Predictions of a model fitted to DFT for real and hypothetical materials (not simulated directly).

When a (0001)-oriented Zr5Ge surface [P-3m1, No. 164] is calculated with ML-RPBE, the RPBE ΔE_ads(*C) is 0.60 eV. We ran an ML model of the study of adsorption in HSE06+D4 (starting from r²SCAN+rVV10's structures) on a (001)-oriented Si2ZnRh2Pd2Pb surface [Pmmn, No. 59] and found that its HSE06+D4 adsorption energy of sulfur is -0.16 eV. We ran an ML model of the study of adsorption in HSE06 (starting from r²SCAN's structures) on a (11-22)-oriented Mo2O surface [P312, No. 149] and found that its HSE06-calculated hydrogen adsorption energy ΔE_H is -1.00 eV. When a (130)-oriented Pt3Ge2 surface [Cmcm, No. 63] is calculated with an ML model of the study of adsorption in HSE06 (starting from r²SCAN's structures), the adsorption energy E_ads of CO calculated with the HSE06 hybrid functional is -1.10 eV. We ran an ML model of the study of adsorption in HSE06+D4 (starting from r²SCAN's structures) on a (111)-oriented Al3BeFe2 surface [Fd-3m, No. 227] and found that its HSE06+D4 adsorption energy of hydrogen is -0.91 eV. We ran ML-RPBE on the (110) surface of VPd [P4/mmm] and found that its energy of adsorption of CO (GGA-RPBE) is -1.70 eV. When the (20-21) surface of CrSbPb6O8 [P-6m2] is calculated with ML-r2SCAN, the adsorption energy E_ads of F at the r2SCAN level is -1.16 eV. When a (001)-oriented CrSb2 surface [C2/c, No. 15] is calculated with ML-RPBE, the RPBE ΔE_ads(*H) is 0.25 eV.